- HgZn₂Se₃ [#12], native Zn interstitial (Znᵢ): ML-r2SCAN+rVV10 with HSE06 band edges (remark: further charges may be stable) trap level Et − Ev (+/0) 1.27 eV
- ordered Mg₀.₇₅Zn₀.₂₅O [#123], Br at the O position (Br_O): ML-DFT-HSE06 (remark: further charges may be stable) trap level Et − Ev (+/0) 4.53 eV
- KFe₂S₃ [#63], Fe-on-S antisite (Fe_S): ML-DFT-HSE06 (remark: further charges may be stable) trap level Et − Ev (+/0) 1.13 eV
- BaGa(BO₃)F₂ [#176], N at the O position (N_O): ML-DFT-HSE06 (remark: further charges may be stable) trap level Et − Ev (+/0) 1.40 eV